A fitted model's guesses for known or invented materials (not simulated directly):

Within ML-r2SCAN+rVV10, amorphous Ge29P43Se28 (remark: a learned potential made the glass) is found to have a Young's modulus of 35.2 GPa. Within ML-r2SCAN+rVV10, amorphous (La2O3)0.435(TiO2)0.387(Ta2O5)0.177 (remark: a learned potential made the glass) is found to have a Young's modulus of 90 GPa.